Approximate values from a learned model for materials that may not exist (not calculations).

## film of Li3NbO4(110) (I-43m) on XeF2(101) (I4/mmm)
ML-r²SCAN+rVV10 with HSE06 band edges results
valence offset (film less substrate): 1.22 eV